| Crystal | Space group | Case | Theory | Remark | Result |
|---|---|---|---|---|---|
| amorphous In48Sn34Fe18 oxide | - | - | ML-r²SCAN+rVV10 | a learned potential made the glass | formation energy -1.82 eV atom⁻¹ |
| MgIrPtIn | F-43m | - | ML-r2SCAN meta-GGA | - | bulk modulus 170 GPa |
| Os(0001) on ZnO(11−20) (wurtzite structure) | - | - | ML-r²SCAN+rVV10 with HSE06 band edges | - | Schottky barrier to the conduction band 0.21 eV |
| bilayer of Bi2Te2Se | - | - | ML-r²SCAN+rVV10 | this method failed a lab check | ideal work of separation 0.294 J m⁻² |
| NiCr3Ti4(BO3)8 | P1 | neutral O-site vacancy (V(O)), O-rich chemical potentials | ML-r2SCAN meta-GGA | - | formation enthalpy 5.76 eV |
| SrPt | Pnma | - | ML-r2SCAN meta-GGA | - | average linear thermal expansion coefficient at 300 K 13.5 10⁻⁶/K |
| K2Ca6Cr14O37 | R-3 | - | ML-r2SCAN meta-GGA | - | bulk modulus 97 GPa |
| Mg5SiGe2C (116) | I-4m2 | - | ML-r2SCAN meta-GGA | - | surface energy 0.91 J m⁻² |